Sr5Ge2N6 (Amm2, orthorhombic) by ML-DD-r2SCANH with spin-orbit coupling -> predicted band-gap energy 3.01 eV
CdGa2SiSeS3 (Cm, monoclinic) by ML-hybrid DFT (HSE06) -> electronic dielectric constant 6.35
GaCoLa3Se7 (Pna21, orthorhombic) by ML-DFT (r2SCAN) -> mean linear CTE at 300 K 12.3 ppm/K
Bi2GaInSe6 (P1, triclinic) by ML-r2SCANh -> electronic dielectric constant 8.9
Hg3Ag6HfGe4Se9S9 (P1, triclinic) by ML-r2SCAN+rVV10 -> bulk elastic modulus 38.9 GPa
P4/mmm CuAu(101) on Cmcm CaSO4(001) by ML-r2SCAN+rVV10 with HSE06 band edges (remark: this method failed a lab check) -> n-type barrier height 4.22 eV
TiH2/AlGaAs2 (001) by ML-DFT (r2SCAN) -> specific interfacial energy 0.92 J/m2
MoWGe4 (P1, triclinic) by ML-DFT (r2SCAN) -> Drude plasma energy ħΩ_p 1.74 eV
PtPb2OF6 (C2/c, monoclinic) by ML-r2SCAN+U -> effective mass of a hole (m*_h) 4.3 m_0
Pd3P2S8 (P-3m1, trigonal), substitutional Gd impurity at the Pd site (Gd_Pd) by ML-hybrid DFT (HSE06) (remark: further charges may be stable; 4f levels left out) -> (+/0) level relative to the valence band maximum 2.14 eV
Mo (Im-3m), dilute Ca solute by ML-DFT (r2SCAN) -> impurity solution energy relative to its pure element 2.86 eV
Al (P63/mmc, hexagonal), Sn at infinite dilution by ML-DFT (r2SCAN) -> impurity solution energy relative to its pure element 1.09 eV
MgCl2 (0001) [P-3m1]/PbTiO3 (100) [Pm-3m] heterostructure by ML-r2SCAN+rVV10 with HSE06 band edges -> valence band lineup (film measured from the substrate) -2.96 eV
a-Ge–Sb–Se (10 at.% Ge, 25 at.% Sb and 65 at.% Se) by ML-r2SCAN+rVV10 (remark: a learned potential made the glass) -> tensile modulus 17.4 GPa
amorphous Si42C58 at 2.292 g/cm³ by ML-DFT (r2SCAN) (remark: a learned potential made the glass) -> low-frequency dielectric constant 11.4
LaxBi1−xInO3 (x = 0.5)/Ba0.5Sr0.5Sn0.25Ti0.75O3 interface, pseudomorphic on NdScO3(001) by an ML model of a dielectric-dependent hybrid + spin-orbit coupling (remark: this method failed a lab check) -> conduction band lineup (second layer measured from the first layer) -1.17 eV